Output of a DFT surrogate for materials that may not exist (not calculations)

Formula  Symmetry  System  Functional  Remark  Result
ZnPt7  Fm-3m  (100) surface  an ML model of the study of adsorption in HSE06 (starting from r²SCAN's structures)  -  Ead of N using HSE06 0.59 eV
amorphous Si41B31Ca28 oxide  -  -  ML-r²SCAN  a learned potential made the glass  static relative permittivity 6.45
BaMn3S4  P3121  absolute temperature 300 K  ML-r²SCAN  -  lattice thermal conductivity κ_pure of isotopically pure material 1.83 W m-1 K-1
Ag2CuNbTe4  P-42m  -  ML-r²SCAN+rVV10  without LO-TO splitting  highest Γ-point phonon frequency 243 cm^-1
hafnium diphosphide  Pnma  (100) surface  ML-r²SCAN+rVV10  -  WF 4.57 eV
NbCrAl2  Fm-3m  -  ML-r²SCAN, quasi-harmonic to first order  -  r²SCAN orientation-averaged coefficient of linear thermal expansion at room temperature 9.7 10⁻⁶/K
metallic silver  P63/mmc  dilute Ge solute  ML-r²SCAN  -  impurity solution energy relative to its pure element 0.40 eV
InYN2  I-42d  O_N center  ML-r²SCAN with HSE06 band edges  further charges may be stable  (+1/0) level relative to the valence band maximum 2.08 eV